Estimates for ideal, clean interfaces

We ran ML-predicted r2SCAN+rVV10 on Sr(10-11)/Ni2In3(10-10) and found that its interfacial work of separation is 1.94 J m⁻². We ran ML-predicted r2SCAN+rVV10 on a Na(110) coating on LiAlO2(100) (γ-LiAlO2 structure) (remark: this method failed a lab check: a work of adhesion's change between two substrates) and found that its interfacial work of separation is 0.31 J m⁻². We ran ML-predicted r2SCAN+rVV10 on TaB2(10-12)/HoTl(110) and found that its interfacial work of separation is 3.17 J m⁻². We ran ML-predicted r2SCAN+rVV10 on Pmmn Ag3Sn(100) on Fd-3m LaNi2(111) and found that its interfacial work of separation is 2 J m⁻².